Estimates, from a fitted model

For each compound: ML-estimated ionization energy [eV]; ML-estimated Debye temperature [kelvins]
Rb3Dy2GeI9Cl4 6.20 110
FeSr6N5H5S2 3.24 310
TeCl2 6.64 150
CH6NSnF3 [Pm-3m] 7.30 250
Cu1.3Li0.7SnS3 5.53 290
Ni0.43In1.57N2 5.09 390
Rb4Sn5Sb4As4 3.69 160
TeI3 5.94 110
CsAg2As 2.94 140
Rb2KHgI5 6.30 93
MoSe0.7S1.3 5.61 290
Ge2S3 6.18 220
Zn0.7Sn1.3N2 5.66 440
DyCd2I7 6.66 110
Zn0.25Sr1.75N2 2.41 330
Ba0.25Sr0.75CeN2 3.14 350
Ge2Cl2O7F2 9.18 250
CuInS0.94O0.06NI0.01 5.41 300
BrF 8.08 140
ordered Ge2SiS1.5Se2.5 5.71 200
Cs2SeF6 [Fm-3m] 7.97 150
RbSnCl3 [Pm-3m] 6.21 170
Ge0.03In0.97As 5.35 240
CH6NSnCl2.99Br0.01 6.71 210